Surrogate-model predictions

crystal, symmetry, case, theory, binding energy (positive if they attract) (P_O(+3) + N_i(+1) → P_O–N_i(+4)) [eV]
monoclinic HfO2, #14, complex of a P-for-O substitution and the N interstitial, ML-HSE, 2.66